Neural-network predictions for real and hypothetical materials (not simulated directly).

According to ML-r2SCAN, AuPdY₂ (Pmc2₁, no. 26) has a −ε_1/ε_2 at 633 nm of 0.33.